Surrogate-model predictions

With ML-estimated r2SCAN+rVV10, we obtain for TaP(001) [I4₁md]/ZrIr₃(111) [Pm3̄m] a work of interfacial separation of 5.48 J/m².

Calculations on HfIr₃(111) [Pm3̄m]/PdTe₂(0001) [P3̄m1] with ML-estimated r2SCAN+rVV10 yield a work of interfacial separation of 2.3 J/m².

With ML-estimated r2SCAN+rVV10, we obtain for Pa-3 CuS2(110) on Fm-3m PbF2(110) (remark: this method failed a lab check: work of separation) a work of interfacial separation of 0.47 J/m².

With ML-estimated r2SCAN+rVV10, we obtain for Sn(100) in contact with BaWO₄(101) (remark: this method failed a lab check: a work of adhesion's change between two substrates) a work of separation (WoS) of 0.44 J/m².

With ML-estimated r2SCAN+rVV10, we obtain for Cmce Ga(001) on Cmcm VB(001) a work of interfacial separation of 3.33 J/m².

With ML-estimated r2SCAN+rVV10, we obtain for Cr₅B₃(112) [I4/mcm]/GaSe(0001) [P6̄m2] (remark: this method failed a lab check: work of separation) a work of interfacial separation of 1.53 J/m².

With ML-estimated r2SCAN+rVV10, we obtain for Sc₂C(0001) [P3̄m1]/In(001) [I4/mmm] a work of interfacial separation of 2.3 J/m².

Calculations on Ta(110) in contact with Ca-terminated CaSnO₃(010) with ML-estimated r2SCAN+rVV10 (remark: this method failed a lab check: a work of adhesion's change between two substrates) yield a work of separation (WoS) of 1.89 J/m².